ML-r²SCAN+rVV10 with HSE06 band edges predicts that CoAl (110)/AlN (101̄0) has an electron Schottky barrier of 3.07 eV.
ML-r²SCAN+rVV10 with HSE06 band edges predicts that Pb (111)/CaF₂ (111) has an electron Schottky barrier of 3.60 eV.
ML-r²SCAN+rVV10 with HSE06 band edges predicts that CuAu (101)/WO₃ (1̄01) has an electron Schottky barrier of 0.06 eV.
ML-r²SCAN+rVV10 with HSE06 band edges gives Be (0001)/KCl (110) an electron Schottky barrier of 3.92 eV.
ML-r²SCAN+rVV10 with HSE06 band edges predicts that NiAl(110) on MoO3(100) (molybdite structure) has an electron Schottky barrier of 0.31 eV.
ML-r²SCAN+rVV10 with HSE06 band edges predicts that Au (001)/SrO-ended SrTiO₃ (001) has an electron Schottky barrier of 1.93 eV.
ML-r²SCAN+rVV10 with HSE06 band edges gives Ir (111)/LaPO₄ (001) an electron Schottky barrier of 3.91 eV.
ML-r²SCAN+rVV10 with HSE06 band edges gives Au (001)/YVO₄ (110) an electron Schottky barrier of 0.61 eV.
ML-r²SCAN+rVV10 with HSE06 band edges predicts that In (101)/CuAlO₂ (011̄2) has an electron Schottky barrier of 1.35 eV.
ML-r²SCAN+rVV10 with HSE06 band edges gives Ce (001)/CaMoO₄ (112) an electron Schottky barrier of 0.45 eV.
ML-r²SCAN+rVV10 with HSE06 band edges gives Na(110) on ZrO2(110) (polar orthorhombic hafnia structure) an electron Schottky barrier of 1.05 eV.
ML-r²SCAN+rVV10 with HSE06 band edges gives Hf (0001)/Bi₂O₃ (010) an electron Schottky barrier of 1.07 eV.
ML-r²SCAN+rVV10 with HSE06 band edges gives Sb (0001)/MgTiO₃ (0001) an electron Schottky barrier of 2.99 eV.
ML-r²SCAN+rVV10 with HSE06 band edges gives Cu₃Au (111)/Al₂SiO₅ (101) an electron Schottky barrier of 3.01 eV.
ML-r²SCAN+rVV10 with HSE06 band edges gives Pb(111) on MgO(001) (rock salt structure) an electron Schottky barrier of 3.71 eV.
ML-r²SCAN+rVV10 with HSE06 band edges gives RuAl(110) on ZnF2(110) (rutile structure) an electron Schottky barrier of 1.46 eV.
ML-r²SCAN+rVV10 with HSE06 band edges predicts that Nb (110)/Ta₃N₅ (110) has an electron Schottky barrier of 0.29 eV.
ML-r²SCAN+rVV10 with HSE06 band edges gives Bi (0001)/LaAlO₃ (112̄0) an electron Schottky barrier of 1.85 eV.
ML-r²SCAN+rVV10 with HSE06 band edges gives Ir (001)/HfGeO₄ (001) an electron Schottky barrier of 2.46 eV.
ML-r²SCAN+rVV10 with HSE06 band edges predicts that V(110) on LiGaO2(010) (β-NaFeO2 structure) has an electron Schottky barrier of 0.81 eV.
ML-r²SCAN+rVV10 with HSE06 band edges predicts that Os (0001)/B₂O₃ (011̄1) has an electron Schottky barrier of 3.66 eV.
ML-r²SCAN+rVV10 with HSE06 band edges gives Rh(001) on Na2O(111) (antifluorite structure) an electron Schottky barrier of 2.52 eV.
ML-r²SCAN+rVV10 with HSE06 band edges gives Ta(110) on HfSiO4(101) (zircon structure) an electron Schottky barrier of 2.74 eV.
ML-r²SCAN+rVV10 with HSE06 band edges predicts that CuPd(110) on Sr2TiO4(001) (K2NiF4 structure) has an electron Schottky barrier of 1.26 eV.
ML-r²SCAN+rVV10 with HSE06 band edges gives Na (110)/α-cristobalite-structured SiO₂ (111) an electron Schottky barrier of 2.76 eV.
ML-r²SCAN+rVV10 with HSE06 band edges predicts that Ag (111)/LaPO₄ (010) has an electron Schottky barrier of 3.60 eV.
ML-r²SCAN+rVV10 with HSE06 band edges gives Fe (110)/Na₂O (111) an electron Schottky barrier of 2.42 eV.
ML-r²SCAN+rVV10 with HSE06 band edges predicts that Cu (001)/KTaO₃ (110) has an electron Schottky barrier of -0.38 eV.
ML-r²SCAN+rVV10 with HSE06 band edges predicts that Ta (110)/Na₂O (110) has an electron Schottky barrier of -0.07 eV.
ML-r²SCAN+rVV10 with HSE06 band edges predicts that Mo (110)/LiF (001) has an electron Schottky barrier of 5.89 eV.
ML-r²SCAN+rVV10 with HSE06 band edges gives CuAu (101)/ZnAl₂O₄ (001) an electron Schottky barrier of 2.82 eV.
ML-r²SCAN+rVV10 with HSE06 band edges predicts that Re (0001)/NaCl (110) has an electron Schottky barrier of 2.49 eV.